Wherever a method is named below, the value is a machine-learned estimate of what it would give, not a calculation or measurement. Some random noise has been added.

Estimated complex binding energy for neutral defects (> 0 is attractive) for interstitial Cl next to interstitial Hf in wurtzite ZnO (P63mc) (ML-predicted HSE06): about 4.31 eV.
What does ML-predicted HSE06 give for the complex binding energy (sum of the two neutral formation energies minus that of the neutral pair) of the S vacancy adjacent to antimony substituting for S in ML MoS₂? 1.7 eV.
What does ML-predicted HSE06 give for the E<sub>b</sub> (neutral defects, energy cost of separating the pair) of the Si<sub>O</sub>–Co<sub>i</sub> center in rutile SnO<sub>2</sub> (P4<sub>2</sub>/mnm)? about 1.69 eV.
In this work, the association energy (neutral pair from neutral constituents, energy cost of separating the pair) for a Co–Ag defect pair (Coᵢ–Ag_Hf) in ordered Hf₀.₅Zr₀.₅O₂ (Pc, monoclinic, compositionally ordered alloy) at the ML-predicted HSE06 level is about 5.4 eV.
As for a nearest-neighbor W_Hf–Si_O pair in o-HfO2 (Pca21, #29), the binding energy of the complex (positive = bound) for neutral defects with ML-predicted HSE06 comes out at 0.3 eV.
Checked the ML-predicted HSE06 binding energy (positive if they attract) (between neutral defects) for the F_O-Nb_i associate in α-tin(II) oxide (P4/nmm) and got about 0.4 eV.
For a system consisting of the nearest-neighbour configuration of one aluminum atom adsorbed on the sheet and the aluminum adatom in ML MoSe₂, the ML-predicted HSE06 binding energy (cost of moving the two defects far apart, all species neutral) is about 2.4 eV.
For the cobalt-vacancy pair (Co<sub>i</sub>–Vac<sub>O</sub>) in Cu<sub>2</sub>O (Pn-3m, No. 224), we find the ML-predicted HSE06 binding energy (positive if they attract) (between neutral defects) to be about 0.99 eV.
Note on the Sc_{i}-C_{N} associate in wurtzite aluminum nitride: Eb for neutral defects (positive if bound) with ML-predicted HSE06 is 4.88 eV.
Entry for a complex of P replacing O and F replacing O (P_O–F_O) in rutile GeO2 (P42/mnm): ML-predicted HSE06 binding energy (positive if they attract) (between neutral defects) = about 1.6 eV.
For reference, the ML-predicted HSE06 pair binding energy for a single tungsten adatom as a nearest neighbour of the tungsten adatom in ML WSe₂ (remark: all defects neutral) is 1.0 eV.
Applied to the (Ta_Al–Mn_i) defect complex in wurtzite aluminum nitride (P63mc), ML-predicted HSE06 gives the binding energy E_b for neutral pair from neutral constituents (positive = bound) as 1.00 eV.
Density functional theory with ML-predicted HSE06 puts the pair binding energy (neutral pair from neutral constituents, > 0 is attractive) for C on the O site adjacent to an O self-interstitial in C-type O₃Y₂ at about 3.30 eV.
